Surrogate-model predictions

Within ML-estimated r²SCAN+rVV10, the hexagonal Ta3AlC2 (0001)/hexagonal Ti2AlC (0001) interface is found to have a work of separation of 5.59 J/m². Within ML-estimated r²SCAN+rVV10, the orthorhombic CoB (210)/orthorhombic BaTiO3 (010) interface (remark: this method failed a lab check: work of separation) is found to have a work of separation of 1.1 J/m². Within ML-estimated r²SCAN+rVV10, the cubic YB12 (110)/cubic YH2 (110) interface is found to have a work of separation of 3.12 J/m². the monoclinic CuAl (001)/hexagonal Tb (10-11) interface was studied in ML-estimated r²SCAN+rVV10, where its work of separation equals 3.07 J/m².